Surrogate-model predictions

I4/mmm Ba2SnO4(001) on I4/mmm Ca4As2O(001) by ML-predicted r2SCAN+rVV10 → work of separation 0.69 J m⁻²
Mo3Ge(100) (Pm-3n)/TbMg(100) (Pm-3m) by ML-predicted r2SCAN+rVV10 → work of separation 3.09 J m⁻²
ScNi2(110) (Fd-3m)/Ge(110) (Fd-3m) by ML-predicted r2SCAN+rVV10 (remark: this method failed a lab check: work of separation) → work of separation 3.33 J m⁻²
ZrSi2(001) (Cmcm)/ThN(100) (Fm-3m) by ML-predicted r2SCAN+rVV10 → work of separation 1.99 J m⁻²
Au2O3(110) (Fdd2)/HgCdTe2(100) (P-4m2) [zincblende (110)] by ML-predicted r2SCAN+rVV10 → work of separation 1.69 J m⁻²
Rh(100) (Fm-3m)/ZnF2(100) (P42/mnm) by ML-predicted r2SCAN+rVV10 (remark: this method failed a lab check: work of separation) → work of separation 0.75 J m⁻²
R-3m AgScO2(01-12) on 4H SiC(10-10) by ML-predicted r2SCAN+rVV10 → work of separation 2.32 J m⁻²
Bi(0001) on SnO2(100) by ML-predicted r2SCAN+rVV10 (remark: this method failed a lab check: a work of adhesion's change between two substrates) → work of separation 0.51 J m⁻²